Ti2SiN [P63/mmc], neutral N vacancy, N-rich by ML-r²SCANh -> energy of formation 4.4 eV